## monoclinic US2(SeS3) [C2/c, No. 15]
ML-r²SCAN+D4 results
predicted band gap: 0.7 eV

## In0.49Ga0.36Ge0.15O1.57 glass
ML-r²SCAN+rVV10 results
remark: a learned potential made the glass
formation energy: -1.9 eV/atom

## Y0.46Ge0.34La0.2O1.67 glass
ML-r²SCAN results
remark: a learned potential made the glass
formation energy: -3.2 eV/atom

## orthorhombic Mg2Al2InAsN14 [C222, No. 21], substitutional Li on the Mg site (Li_Mg)
ML-DD-RSH-CAM results
remark: further charges may be stable
transition level above valence band (0/-1): 1.9 eV

## orthorhombic Nd3NbO7 (101) [Cmcm, No. 63]
an ML model of the study of adsorption in HSE06+D4 (starting from r²SCAN's structures) results
adsorption energy of CO by HSE06+D4: -0.7 eV

## Ga0.875Al0.125Sb/ZnTe0.375Se0.625, strained to GaAs (001)
ML-HSE06 with spin–orbit coupling results
remark: this method failed a lab check
electron barrier from the first layer into the second: 0.1 eV

## triclinic CaMn2(N2O7)2 [P1, No. 1]
ML-r²SCAN+U and HSE06 results
electronic permittivity: 2.7

## non-crystalline Co0.6Y0.25Al0.1Ta0.05
ML-r²SCAN results
remark: a learned potential made the glass
density: 7.0 g/cm³

## Pd3Ge [Pnma], neutral Ge vacancy, Ge-rich
ML-r²SCAN results
defect formation energy: 2.7 eV

## Sr2YNi2AlO7 [P-1]
ML-r²SCAN+U results
hole mass: 2.6 m_e

## SiGe (110) with a Ta5Sb4 overlayer
ML-r²SCAN with HSE06 band edges results
remark: this method failed a lab check
electron barrier: 0.7 eV

## monoclinic BaMgCuGa [C2, No. 5], single Mg ↔ Cu site swap, charge: 0
ML-r²SCAN results
energy to exchange two nearby atoms: 0.5 eV

## Co(0001) on BaWO4(101) (scheelite structure)
ML-r²SCAN+rVV10 with HSE06 band edges results
electron barrier: 2.5 eV

## V4W3Mo [Pmmm], Mo migration by the interstitial mechanism, path: the easiest
ML-r²SCAN on a learned potential's paths results
migration barrier: 0.4 eV

## triclinic SrScRhS4 (211) [P-1, No. 2], from the bulk band edges
ML-HSE06 results
ionization energy: 5.7 eV

## YAlO3 (001) with a CuAu (101) overlayer
ML-r²SCAN+rVV10 with HSE06 band edges results
electron barrier: 3.8 eV

## orthorhombic CaHf2Fe9GeB6 [Pmn21, No. 31]
ML-PBEsol results
shear modulus: 117 GPa

## cubic ordered Hg0.25Cd0.75S (331) [P-43m, No. 215]
ML-r²SCAN+rVV10 results
surface energy: 0.6 J/m2

## In0.1875Al0.5625Ga0.25Sb/AlAs0.1875Sb0.8125 on AlAs0.5Sb0.5(001)
ML-HSE06 with spin–orbit coupling results
remark: this method failed a lab check
electron barrier from the first layer into the second: 0.0 eV

## τ-Ni21Sn2B6 (111)
ML-RPBE results
adsorption energy of O by RPBE: 0.3 eV

## Fe5RhIr4 [P4/mmm]
ML-r²SCAN results
bulk modulus: 240 GPa

## CdS (0001) with an AuZn overlayer
ML-r²SCAN results
interface energy: 0.4 J/m²

## GaSb (111)B contacted by Ta4N5 (001), coincidence cell 4
ML-r²SCAN+rVV10 with HSE06 band edges results
remark: this method failed a lab check
electron barrier: 0.6 eV

## hexagonal Li2RhGe3 (10-11) [P63/mmc, No. 194]
ML-r²SCAN results
adsorption energy of H by r2SCAN: -0.3 eV